| crystal | symmetry | functional | piezoelectric voltage constant g_33 maximized over crystal orientation [mV m/N] |
|---|---|---|---|
| Ag3As5Cs2Se10 | Cc | ML-r2SCAN | 109 |
| ordered Mg0.5Zn0.25Cd0.25Se | I-42m | ML-r2SCAN+rVV10 and r2SCAN | 61 |
| Zn2InPS2 | Cmc21 | ML-r2SCAN+rVV10 and r2SCAN | 25 |
| Ca2Ge2MnO7 | P-42_1m | ML-r2SCAN+U and HSE06 | 22 |
| ordered NaSe0.5S1.5 | Cm | ML-r2SCAN+rVV10 and r2SCAN | 100 |
| Ag2GeN2 | I-42d | ML-r2SCAN | 12 |
| lithium gallium sulfide (LiGaS2) | I-42d | ML-r2SCAN+rVV10 and r2SCAN | 43 |
| Ca3(LuH4)3(LuO3) | Cmc21 | ML-r2SCAN | 19 |
| Ag2MgSiTe2O2 | C2 | ML-r2SCAN+rVV10 and r2SCAN | 87 |
| SSe47Si24 | P1 | ML-r2SCAN+rVV10 and r2SCAN | 38 |
| AgCr4InSe8 | P1 | ML-r2SCAN+U and HSE06 | 16 |
| BaO7Si2Sr2 | Pmn2_1 | ML-r2SCAN | 16 |